{"formula": "amorphous SiO2/HfO2 with a mixed-oxide dipole layer (50% Gd, 50% Ga)", "xc": "ML-r2SCAN", "remark": "a learned potential made the glass; this method failed a lab check; the HfO2 is largely crystalline", "gate threshold voltage shift [V]": -0.210}
{"formula": "In0.625Al0.0625Ga0.3125As/In0.875Al0.125As0.6875P0.3125 heterojunction, (001) orientation, at the in-plane lattice constant of InP", "xc": "ML-HSE06 + SOC", "remark": "this method failed a lab check", "VBM of In0.625Al0.0625Ga0.3125As relative to In0.875Al0.125As0.6875P0.3125 [eV]": 0.11}
{"formula": "non-crystalline Zr-B-W-Y (14 at.% B, 10 at.% W and 7 at.% Y, balance Zr)", "xc": "ML-r2SCAN", "remark": "a learned potential made the glass", "gravimetric density [g/cc]": 7.15}
{"formula": "RbSn16Bi18S23", "sg": "Pccm", "xc": "ML-r²SCAN+rVV10", "formation enthalpy [eV/atom]": -0.38}
{"formula": "Sr9Li2As2W4O26", "sg": "P-1", "xc": "ML-r²SCAN+U", "mh* [m_e]": 6.2}
{"formula": "Y(0001)/ML WSSe (S side down) junction", "xc": "ML-r²SCAN+rVV10 with HSE06 band edges", "remark": "this method failed a lab check", "electron injection barrier [eV]": 0.61}
{"formula": "LaCuO2(11-20) contacted by TaO2(100), coincidence cell 3", "xc": "ML-r²SCAN+rVV10 with HSE06 band edges", "remark": "this method failed a lab check", "electron injection barrier [eV]": 1.58}
{"formula": "Pb3Ti2O7", "sg": "Cmc21", "case": "(310) surface", "xc": "ML-r²SCAN+rVV10", "IP [eV]": 5.56}
{"formula": "Li3Dy2O4", "sg": "Pmm2", "xc": "ML-HSE06", "remark": "4f levels left out", "estimated E_gap [eV]": 0.44}
{"formula": "glassy Si27.4Sc8.1Al3.1O41.2N20.3", "xc": "ML-r2SCAN", "remark": "a learned potential made the glass", "static relative permittivity": 8.4}
{"formula": "Sr4Te3S", "sg": "Pmmm", "xc": "ML-r²SCAN+rVV10", "shear modulus [GPa]": 25.2}
{"formula": "Ir(001) deposited on TaN-terminated Ta2N(11−21) (ε-Fe2N structure)", "xc": "ML-r²SCAN+rVV10", "remark": "this method failed a lab check", "work of separation [J m⁻²]": 5.65}
{"formula": "BiTa3(PO4)6", "sg": "R3", "xc": "ML-r2SCAN", "formation enthalpy [eV/atom]": -2.59}
{"formula": "langbeinite K2Ni2(SO4)3", "xc": "ML-r²SCAN+U", "electron effective mass [m_e]": 35}
{"formula": "Si0.75Ge0.25/Hg0.3125Zn0.6875S heterojunction, (001) orientation, at the in-plane lattice constant of Ge", "xc": "ML-HSE06 + SOC", "remark": "this method failed a lab check", "VBM of Si0.75Ge0.25 relative to Hg0.3125Zn0.6875S [eV]": 1.03}
{"formula": "Ba2Au4InAl3", "sg": "P-4m2", "xc": "ML-r2SCAN", "plasma energy ħω_p [eV]": 4.30}
{"formula": "CsRbH12Ir2Pb2", "sg": "P3m1", "xc": "ML-HSE06", "ε_inf": 4.08}
{"formula": "Bi2HfTe5", "sg": "Pnma", "xc": "ML-r2SCAN", "ε_inf": 17.7}
{"formula": "RhSi on InP(001)", "xc": "ML-r2SCAN", "interfacial energy [J m⁻²]": 1.17}
{"formula": "Gd6Be2Ge3N4O11", "sg": "Cmc2_1", "xc": "ML-r2SCAN", "mh* [m_e]": 2.92}
{"formula": "Cs3In4B4N4(0001)", "sg": "P-6m2", "xc": "ML-r²SCAN+rVV10", "surface energy [J m⁻²]": 0.13}
{"formula": "RbTa3Mo2O14", "sg": "R-3m", "xc": "ML-r2SCAN", "electronic dielectric permittivity εel (r2SCAN meta-GGA)": 3.85}
{"formula": "Ir(111) deposited on B-terminated ZrB2(0001) (aluminium diboride structure)", "xc": "ML-r²SCAN+rVV10", "remark": "this method failed a lab check", "work of separation [J m⁻²]": 5.02}
{"formula": "PdH2S3", "sg": "P1", "xc": "ML-r²SCAN+rVV10", "shear modulus [GPa]": 11.3}